Rough figures, taken from calculations and perturbed at random

α-gallium nitride, B-on-Ga substitution adjacent to interstitial Be
functional: approximate HSE06
complex binding energy ((B(Ga)-Be(i))^× from B(Ga)^× + Be(i)^•• + 2 e⁻, positive if bound): 1.86 eV